Predictions of a model fitted to DFT.

formula & symmetry & theory & result \\
\hline
SnNa$_{2}$P$_{2}$O$_{7}$ & P$\bar{1}$, triclinic & ML-HSE06 hybrid DFT & electronic dielectric constant 2.73 \\
Zn$_{3}$V$_{4}$CaBa$_{4}$F$_{28}$ & R3m, rhombohedral & ML-HSE06 hybrid DFT & electronic dielectric constant 2.38 \\
Bi$_{2}$RbF$_{11}$ & Ibam, orthorhombic & ML-HSE06 hybrid DFT & electronic dielectric constant 2.18 \\
MgCd4O5 & I4/m & ML-r2SCAN meta-GGA & clamped-ion permittivity ε$_{∞}$ computed with the r2SCAN functional 5.24 \\
NbCe$_{3}$O$_{4}$S$_{3}$ & Pbam, orthorhombic & ML-r2SCANh & electronic dielectric constant 5.67 \\
HfGe$_{3}$S$_{8}$ & R$\bar{3}$m, rhombohedral & ML-r2SCAN and r2SCAN+rVV10 & electronic dielectric constant 7.78 \\
Mg30ZnMnO32 & P4/mmm & ML-r2SCAN+U and HSE06 & electronic dielectric constant 3.01 \\
GaSrP$_{2}$O$_{7}$ & P$\bar{1}$, triclinic & ML-r2SCAN+U and HSE06 & electronic dielectric constant 2.81 \\
Co$_{2}$Li$_{7}$RbO$_{6}$ & C2/m, monoclinic & ML-r2SCAN and HSE06 & electronic dielectric constant 3.10 \\
S2O5F2 & P-421c & ML-r2SCAN meta-GGA & clamped-ion permittivity ε$_{∞}$ computed with the r2SCAN functional 2.10 \\
IrSO$_{4}$ & Pbca, orthorhombic & ML-HSE06 hybrid DFT & electronic dielectric constant 4.21 \\
K2BaNi2TeO9 & F-43m & ML-r2SCAN+U and HSE06 & electronic dielectric constant 4.45 \\
Si$_{4}$B$_{4}$O$_{7}$C$_{4}$H$_{2}$ & C2, monoclinic & ML-r2SCAN meta-GGA & clamped-ion permittivity ε$_{∞}$ computed with the r2SCAN functional 3.03 \\
Dy$_{14}$In$_{2}$O$_{25}$ & P1, triclinic & ML-r2SCAN meta-GGA & clamped-ion permittivity ε$_{∞}$ computed with the r2SCAN functional 4.00 \\
NiBe$_{2}$O$_{3}$ & P$\bar{1}$, triclinic & ML-r2SCAN meta-GGA & electronic dielectric constant 3.93 \\
PbFe$_{3}$PO$_{14}$WH$_{6}$ & R3m, rhombohedral & ML-HSE06 hybrid DFT & electronic dielectric constant 3.82 \\
W$_{3}$Cu$_{4}$Li$_{2}$O$_{12}$ & Cc, monoclinic & ML-r2SCANh & electronic dielectric constant 5.15 \\
Al16C8TeS7 & I-4 & ML-r2SCAN meta-GGA & clamped-ion permittivity ε$_{∞}$ computed with the r2SCAN functional 6.28 \\
SnBaCs$_{2}$O$_{4}$ & P2$_{1}$/m, monoclinic & ML-r2SCAN meta-GGA & clamped-ion permittivity ε$_{∞}$ computed with the r2SCAN functional 3.25 \\
Sr$_{3}$Li$_{4}$Ge$_{2}$N$_{6}$ & C2/m, monoclinic & ML-r2SCAN meta-GGA & electronic dielectric constant 5.02 \\
Mn2SiSe4 & Pnma & ML-r2SCAN and HSE06 & electronic dielectric constant 6.68 \\
nickel carbonate & R$\bar{3}$c, rhombohedral & ML-r2SCAN+U and HSE06 & electronic dielectric constant 3.33 \\
GdTeCl & P6$_{3}$mc, hexagonal & ML-HSE06 hybrid DFT & electronic dielectric constant 5.60 \\
potassium thorium phosphate & P2$_{1}$3, cubic & ML-r2SCAN meta-GGA & clamped-ion permittivity ε$_{∞}$ computed with the r2SCAN functional 2.90 \\
Mg$_{2}$NdSbO$_{6}$ & R$\bar{3}$, rhombohedral & ML-r2SCAN meta-GGA & electronic dielectric constant 3.51 \\
TiSb$_{12}$O$_{20}$ & I23, cubic & ML-r2SCAN meta-GGA & electronic dielectric constant 5.50 \\
K3YAc2O6 & C2/m & ML-HSE06 hybrid DFT & electronic dielectric constant 3.24 \\
Ge$_{6}$MoWO$_{12}$ & R3, rhombohedral & ML-HSE06, on the structure from r2SCAN+U+rVV10 & electronic dielectric constant 4.59 \\
In$_{2}$AgLiTe$_{4}$ & Pc, monoclinic & ML-HSEsol & electronic dielectric constant 7.14 \\
CaLi$_{6}$O$_{4}$ & P4$_{2}$/nmc, tetragonal & ML-r2SCAN meta-GGA & clamped-ion permittivity ε$_{∞}$ computed with the r2SCAN functional 2.93 \\
Pt$_{2}$PdMn$_{2}$SrO$_{9}$ & P2$_{1}$/c, monoclinic & ML-HSE06 hybrid DFT & electronic dielectric constant 7.37 \\
SbAsF2S & P3m1 & ML-HSE06, on the structure from r2SCAN+rVV10 & HSE06 electronic dielectric constant 6.00 \\